Q: What does ML-r2SCAN meta-GGA give for the (100) facet of MgV3C (magnesium vanadium carbide) (Pm-3m)?
A: The adsorption energy of H by r2SCAN is -0.99 eV.

Q: What does ML-r2SCAN meta-GGA give for a neutral missing Ge atom in In4GeS4 (Pa-3) (Ge-rich conditions)?
A: The formation energy is 3.09 eV.

Q: What does ML-r²SCAN+rVV10 give for the (100) facet of Tc2NbSi2 (technetium niobium silicide) (P4/mbm)?
A: The work function is 4.37 eV.

Q: What does ML-r2SCAN meta-GGA give for Hf in Ni at 900 K?
A: The free energy of segregation to grain boundaries is -0.87 eV.

Task: estimate the ML-r²SCAN, quasi-harmonic to first order result for Ca2Ni3Te8 (calcium nickel telluride) (C2/m).
Answer: mean linear thermal expansion at 300 K by r2SCAN 13.2 10⁻⁶/K

Q: What does ML-r2SCAN meta-GGA give for the zinc oxide (0001)–PdIn interface?
A: The interface energy is 1.15 J/m².

Task: estimate the ML-r²SCAN+rVV10 result for In2Se3S11 (Fddd).
Answer: estimated band gap 1.83 eV

Task: estimate the ML-r²SCAN and r²SCAN+rVV10 result for KAuI3 (potassium gold iodide) (C2/m).
Answer: electronic permittivity 9.1

Task: estimate the ML-r2SCAN meta-GGA result for Ir2WGa intermetallic (P4/mmm).
Answer: estimated band gap 0.00 eV

Q: What does ML-r²SCAN+U give for FrZnCrF6 (francium zinc chromium fluoride) (Imma) (remark: without LO-TO splitting)?
A: The highest zone-center phonon is 605 cm⁻¹.

Q: What does ML-r²SCAN+rVV10 with HSE06 band edges give for the cerium(111)/disilicon dinitride oxide (110) interface?
A: The electron barrier is 3.33 eV.

Q: What does an ML model of the study of a defect (r²SCAN, against HSE06's band edges, with one trapped carrier's self-interaction removed) give for Hf incorporated on the Ca sublattice in Ca3GeO (Pnma) (remark: further charges may be stable)?
A: The defect's formation energy in mid-gap, under the growth that favours it is 1.76 eV.

Q: What does ML-r2SCAN meta-GGA give for a neutral missing Al atom in Ni6Al2B (nickel aluminum boride) (I4/m) (Al-rich conditions)?
A: The formation energy is 2.95 eV.

Task: estimate the ML-r²SCAN+rVV10 result for Te and Ag on each other's sites in AgAlTeS (I212121) (charge: 0).
Answer: energy to exchange two nearby atoms 2.51 eV

Q: What does ML-r2SCAN meta-GGA give for glassy silicon niobium gallium oxide (Nb/(Si+Nb+Ga) = 0.37, Ga/(Si+Nb+Ga) = 0.22) (remark: a learned potential made the glass)?
A: The static dielectric constant is 8.8.

Q: What does ML-r²SCAN+rVV10 give for Bi(0001) on Sr-ended SrVO3(001) (cubic perovskite structure) (remark: this method failed a lab check)?
A: The work of separation is 0.57 J/m².